Estimated by a model fitted to DFT

Q: What does ML-estimated r2SCAN+rVV10 give for Co₂Si(100) [Pnma]/Sr₃GeO(010) [Pnma] (remark: this method failed a lab check: work of separation)?
A: The work of separation is 1.74 J/m².

Q: What does ML-estimated r2SCAN+rVV10 give for NbN(10-11) [P-6m2]/Pt₂Si(101) [I4/mmm]?
A: The work of separation is 3.36 J/m².

Q: What does ML-estimated r2SCAN+rVV10 give for FePt(101) [P4/mmm]/Mo₅Si₃(110) [I4/mcm]?
A: The work of separation is 4.4 J/m².

Task: estimate the ML-estimated r2SCAN+rVV10 result for the RuAl(110)–Al-ended Nb₂AlC(0001) interface (remark: this method has passed no lab check, and failed one on pairs that react).
Answer: work of separation 4.25 J/m²

Q: What does ML-estimated r2SCAN+rVV10 give for MgPd(110) [Pm-3m]/BaAg₅(11-21) [P6/mmm]?
A: The work of separation is 1.79 J/m².

Task: estimate the ML-estimated r2SCAN+rVV10 result for I4/mmm NbGa3(001) on Pm-3m Mg3NF3(100) (remark: this method failed a lab check: work of separation).
Answer: work of separation 0.75 J/m²

Task: estimate the ML-estimated r2SCAN+rVV10 result for R-3m BaNiF6(11-20) on P42/mnm MgH2(100).
Answer: work of separation 1.22 J/m²

Task: estimate the ML-estimated r2SCAN+rVV10 result for Fm-3m Co2MnAl(110) on Fm-3m BaSe(100) (remark: this method failed a lab check: work of separation).
Answer: work of separation 0.94 J/m²